1. Pt₅Cu₄ [I4/mmm]: ML-r²SCAN reflectance at 650 nm 71.0 %
2. Ca₃PtLa₃Si₂ [P6̄2m]: ML-r²SCAN reflectance at 650 nm 49.4 %
3. MoPt2Cu [Pmmm]: ML-r²SCAN reflectance at 650 nm 63.8 %
4. Ti12CoGa3 [P4/mmm]: ML-r²SCAN reflectance at 650 nm 57.3 %
5. Rh2PtBi4 [C2/m]: ML-r²SCAN reflectance at 650 nm 60.7 %
6. La₂Cu₃In [Fmmm]: ML-r²SCAN reflectance at 650 nm 66.7 %
7. ZnGaAl4 [P21/m]: ML-r²SCAN reflectance at 650 nm 87.9 %
8. SrNiSiN [P4/nmm]: ML-r²SCAN reflectance at 650 nm 31.0 %
9. Y9Al11Co4Si2Ni3Ir6 [C2/m]: ML-r²SCAN reflectance at 650 nm 53.5 %
10. TiAgZn₄ [F4̄3m]: ML-r²SCAN reflectance at 650 nm 56.1 %
11. YPdGe₂ [P4/nmm]: ML-r²SCAN reflectance at 650 nm 60.9 %
12. Sr₂Pt₄GaSi₃ [P4̄m2]: ML-r²SCAN reflectance at 650 nm 64.0 %
13. Sr₉Zn₆Cr₂Ni₄ [C2/m]: ML-r²SCAN reflectance at 650 nm 56.7 %
14. Ti₃Al₈In₁₂Cu₉ [P6̄m2]: ML-r²SCAN reflectance at 650 nm 68.8 %
15. La₄Pd₇Ge₆ [Im3̄m]: ML-r²SCAN reflectance at 650 nm 51.0 %
16. MoSc₂MnAl₂ [P4mm]: ML-r²SCAN reflectance at 650 nm 54.4 %
17. La2PN [P4/nmm]: ML-r²SCAN+rVV10 reflectance at 650 nm 31.3 %
18. BaCu₂MnSn [I4mm]: ML-r²SCAN reflectance at 650 nm 53.7 %
19. MgSc₂S₃ [P3̄m1]: ML-r²SCAN reflectance at 650 nm 55.6 %
20. Y₂Pt₂Bi [P4/mbm]: ML-r²SCAN+rVV10 reflectance at 650 nm 58.1 %
21. Sc₅Pd₄In [P4/mmm]: ML-r²SCAN reflectance at 650 nm 52.9 %
22. Sc₄NiSi₈ [Pmm2]: ML-r²SCAN reflectance at 650 nm 54.0 %
23. Y₂RhAg [Amm2]: ML-r²SCAN reflectance at 650 nm 54.0 %
24. Ca₄Y₆Si₇Ni₃Pt₂ [Amm2]: ML-r²SCAN reflectance at 650 nm 49.5 %
25. Y₃Sc₁₄Ta₃Al₂Ag₃ [P6̄2m]: ML-r²SCAN reflectance at 650 nm 56.6 %
26. Ba₂RbIr [Immm]: ML-r²SCAN+rVV10 reflectance at 650 nm 37.2 %
27. Na₅Li₂Te₂ [P4/nmm]: ML-r²SCAN reflectance at 650 nm 22.6 %
28. NbGa [Cmcm]: ML-r²SCAN reflectance at 650 nm 52.0 %
29. Cs₃TcH₆ [Fm3̄m]: ML-r²SCAN reflectance at 650 nm 8.2 %
30. TiTaMnGe [F4̄3m]: ML-r²SCAN reflectance at 650 nm 56.0 %
31. SrNi₂P₂ [I4/mmm]: ML-r²SCAN reflectance at 650 nm 51.7 %
32. IrAu₂Sn [Fm3̄m]: ML-r²SCAN reflectance at 650 nm 56.0 %